Estimated by a model fitted to DFT

Within ML-HSE06, In on W's site next to interstitial H in 2H-WSe2 (P63/mmc) is found to have a binding energy of the complex (energy cost of separating the pair) for In(W)^2- + H(i)^+ → (In(W)-H(i))^- of 0.99 eV.
Within ML-r²SCAN, Sc migration by the vacancy mechanism in TaC (Fm-3m) (rock-salt, on Ta's site, paired with a vacancy of Ta) is found to have a migration barrier of 4.78 eV.
Sc(B)-O(N) in BN (F-43m) was studied in ML-HSE06, where its binding energy of the complex (energy cost of separating the pair) for Fermi level in the middle of the gap equals 1.04 eV.
Zn(Mo)-C(Mo) in 2H-MoS2 (P63/mmc) was studied in estimated HSE06 (remark: shallow levels aren't counted), where its trap depth E_c − E_t (-/2-) equals 0.86 eV.
Within ML-estimated HSE06, a pair made of vanadium at an interstitial site and Mn at an interstitial site in diamond-cubic Ge (Fd-3m) (remark: shallow levels aren't counted) is found to have a trap level E_t − E_v (2+/+) of 0.31 eV.
Diffusion of interstitial Ge in bixbyite In2O3 (q = +4) was studied in ML-r²SCAN, where its migration barrier equals 1.48 eV.
Within surrogate HSE06, Cu on In's site next to interstitial H in zinc-blende InP (F-43m) is found to have a binding energy of the complex (energy cost of separating the pair) for Fermi level at the valence band maximum of 0.85 eV.
Within surrogate HSE06, Mg(Al)-Lu(Al) in theta-Al2O3 (C2/m) is found to have a binding energy of the complex (energy cost of separating the pair) for Lu(Al)^0 + Mg(Al)^- → (Lu(Al)-Mg(Al))^- of 0.05 eV.
Within ML-HSE06, V(Si)-Hf(Si) in sinoite (Si2N2O) is found to have a binding energy of the complex (energy cost of separating the pair) for Hf(Si)^0 + V(Si)^3- → (Hf(Si)-V(Si))^3- of 1.26 eV.
Diffusion of interstitial O in fcc Al was studied in estimated r²SCAN, where its migration barrier equals 0.85 eV.
Na on Ga's site next to interstitial F in wurtzite GaN (P63mc) was studied in ML-estimated HSE06 (remark: shallow levels aren't counted), where its trap depth E_c − E_t (2-/3-) equals 1.06 eV.
A pair made of vanadium at an interstitial site and Al incorporated on the Si sublattice in 4H-SiC was studied in ML-predicted HSE06 (remark: shallow levels aren't counted), where its trap level E_t − E_v (+/0) equals 1.97 eV.
Within ML-estimated HSE06, interstitial Cl next to interstitial Ni in wurtzite AlN (P63mc) is found to have a binding energy of the complex (energy cost of separating the pair) for neutral pair from neutral constituents of 0.71 eV.
Sc on Y's site next to a vacancy of Y in cubic Y2O3 (Ia-3) was studied in ML-HSE06 (remark: shallow levels aren't counted), where its trap level E_t − E_v (0/3-) equals 1.86 eV.
Within ML-estimated HSE06, K(i)-Nb(Hf) in monoclinic HfO2 (remark: shallow levels aren't counted) is found to have a trap level E_t − E_v (+/0) of 4.18 eV.
Y(Sn)-Ti(Sn) in rutile SnO2 (P42/mnm) was studied in ML-HSE06 (remark: shallow levels aren't counted), where its trap level E_t − E_v (2+/+) equals 0.03 eV.